According to ML-r2SCAN meta-GGA, CsKLiTlGeO₄ (P222₁, orthorhombic) (T = 300 K) has a lattice thermal diffusivity of 0.382 mm²/s. At the ML-r2SCAN meta-GGA level, Li₂SnAsN (P2₁/m, monoclinic) (T = 300 K) shows a lattice thermal diffusivity of 2.31 mm²/s. According to ML-r2SCAN+U, Ni₂Te₃O₈ (C2/c, monoclinic) (T = 300 K) has a lattice thermal diffusivity of 1.55 mm²/s. According to ML-r2SCAN meta-GGA, CuGeRhS4 (Imma) (at 300 K) has a lattice thermal diffusivity of 5.4 mm²/s. At the ML-r2SCAN+U level, MgTcInO₄ (P4₁22, tetragonal) (T = 300 K) shows a lattice thermal diffusivity of 6.2 mm²/s. At the ML-r2SCAN meta-GGA level, PrPSe₄ (P2₁/c, monoclinic) (T = 300 K) shows a lattice thermal diffusivity of 0.69 mm²/s. At the ML-r2SCAN+U level, RbV(HPO₃)₂ (Cmc2₁, orthorhombic) (T = 300 K) shows a lattice thermal diffusivity of 0.97 mm²/s. According to ML-r2SCAN meta-GGA, Mg₂Ge₂SbAs₃ (C2, monoclinic) (T = 300 K) has a lattice thermal diffusivity of 7.0 mm²/s. At the ML-r2SCAN meta-GGA level, CaHgO₂ (R3̄m, rhombohedral) (T = 300 K) shows a lattice thermal diffusivity of 8.1 mm²/s. At the ML-r2SCAN meta-GGA level, BaAl(YO₃)F₂ (P6₃/m, hexagonal) (T = 300 K) shows a lattice thermal diffusivity of 0.95 mm²/s. At the ML-r2SCAN meta-GGA level, orthorhombic dicalcium stannide (T = 300 K) shows a lattice thermal diffusivity of 1.20 mm²/s. At the ML-r2SCAN meta-GGA level, C₉H₁₅N₃O₆S (P1̄, triclinic) (T = 300 K) shows a lattice thermal diffusivity of 0.89 mm²/s. According to ML-r2SCAN+rVV10, SrBe₂As₂ (I4/mmm, tetragonal) (T = 300 K) has a lattice thermal diffusivity of 3.63 mm²/s. At the ML-r2SCAN meta-GGA level, CaMgSe₂ (R3̄m, rhombohedral) (T = 300 K) shows a lattice thermal diffusivity of 3.52 mm²/s. According to ML-r2SCAN meta-GGA, pyrochlore gadolinium zirconate (T = 300 K) has a lattice thermal diffusivity of 0.69 mm²/s. According to ML-r2SCAN+rVV10, Rb₂AlS₃ (P3, trigonal) (T = 300 K) has a lattice thermal diffusivity of 0.59 mm²/s.